These calculated values have been blurred a little, so none is exact.

Entry for Sn migration by the vacancy mechanism in ZrO2 (P21/c, monoclinic, on Zr's site, paired with a vacancy of Zr, charge -4): approximate DFT-r2SCAN migration barrier ΔEm in all three dimensions (upper limit) = 2.82 eV.
For Sᵢ diffusion in lanthanum oxide (P3̄m1, #164, hexagonal, q = -2) (remark: In r2SCAN a form with the displaced host atom further from the guest, or the host further rearranged, lies up to 1.2 eV below the lowest compact form; The lowest form's or the saddle's largest moves, in the smaller cell and then in HSE06, add up to over 0.8 Å, so HSE06's value is less sure), we find the approximate DFT-r2SCAN migration energy barrier Em parallel to the (0 0 1) plane to be about 0.7 eV.
The predicted interfacial segregation energy relative to bulk In₀.₅Al₀.₅As for Te in place of As at the interface of In0.5Al0.5As on In0.5Ga0.5As(001) (0.72×10¹⁴ per cm²), using approximate DFT-r2SCAN, is about -0.28 eV.
The short answer is that the approximate DFT-HSE06 binding energy Eb ((Cᵢ–Hᵢ) (q = -1) from Cᵢ (q = 0) + Hᵢ (q = -1), positive if bound) for interstitial C next to interstitial H in C (Fd-3m) is about 3.67 eV.
Here the grain boundary segregation free energy for rhodium containing dissolved tantalum at 550 kelvin is given by approximate DFT-r2SCAN as -0.33 eV.
Entry for Ga substituting for Si in the amorphous Ti₀.₅₀(Si,Ge)0.50 film of a contact to Si₀.₅Ge₀.₅ (sample 7, site 11, 7 Ti and 2 Si neighbors): approximate r2SCAN (VASP, relaxed, k points: 4) segregation energy relative to the bulk = -0.13 eV.
The approximate r2SCAN (Ansatz, on VASP's structure, k points: 4) data give the electron barrier height shift for Al substituting for Si in atomic plane 5 of the interface between amorphous Ti₀.₃₃(Si,Ge)0.67 and Si₀.₅Ge₀.₅ (site 1, coordinated by 1 Ge and 3 Si, sample 4) as 0.89 eV.
If approximate DFT-r2SCAN is used for vacancy-mediated Cu diffusion on the Au sublattice in gold, the resulting vacancy–solute binding energy (positive values indicate attraction) is about 0.01 eV.
The approximate DFT-HSE06 number for the binding energy Eb ((N_O–Sr_La) (q = +3) from N_O (q = +4) + Sr_La (q = -1), positive if bound) of the N–Sr complex (N_O–Sr_La) in A-lanthanum oxide (remark: N_O(+4) may not be converged) is 1.05 eV.
Modelling the Be–Zn complex (Be_Ga–Zn_Ga) in gallium arsenide with approximate DFT-HSE06, one finds that the binding energy Eb (neutral pair from neutral constituents, positive if bound) is -1.02 eV.
At the approximate r2SCAN (VASP, relaxed, force limit: 0.01) level, the electron barrier height shift for the phosphorus dopant replacing silicon at site 1 of atomic plane 5 (coordinated by 4 Si) at the interface between silicon and amorphous Ti₀.₃₃Si₀.₆₇, sample 1 is about -1.00 eV.
Density functional theory with approximate DFT-HSE06 puts the binding energy Eb (neutral pair from neutral constituents, positive if bound) for the Cl–Na complex (Cl_S–Na_Zn) in cubic zinc sulfide at 4.5 eV.
Method: approximate DFT-HSE06; property: binding energy Eb (neutral pair from neutral constituents, positive if bound); structure: F on O's site next to Ti on Hf's site in HfO2 (Pca21); value: 2.81 eV.
The predicted upper bound to the energy barrier for 2D migration in the (0 0 1) plane for As migration by the interstitial mechanism in GeO2 (P42/mnm, rutile, charge +5), using approximate DFT-r2SCAN, is about 2.08 eV.
